Estimates, from a fitted model

For each compound: ML-estimated modulus of compression [gigapascals]; ML-estimated Young modulus [gigapascals]; ML-estimated Debye θ [K]; ML-estimated coefficient of thermal expansion [10⁻⁶/K]
ZnH2 [P42/mnm]: 30.2 44 342 22
Nb₂Ga₃Fe₃O₁₄: 169 190 523 6.6
MoPtCo₂: 264 310 413 9
Mg₀.₆₇Fe₀.₃₃O: 158 220 701 11
Nb₆GeS₈: 113 150 355 11
Ti₄Ru₂O: 230 220 396 9
TmAlO3: 211 310 602 8
Y₅Ho₂Si₄Ru₆: 112 130 296 10
NaFeI₃F₁₃: 21.2 28 204 26
RbNiO2: 56 64 278 17
CeGeO₅: 93 110 378 6.0
Ti₀.₉Nb₀.₁PdGe: 157 180 365 11
Ni₃O₂: 177 170 460 12
Al₀.₅₃₉Nb₂.₅₅Ta₀.₄₅Te₄: 70 90 224 11
Ce₀.₉₉La₀.₀₁Cu₁.₁₁As₂: 88 110 273 14
NiSbZn: 107 110 297 15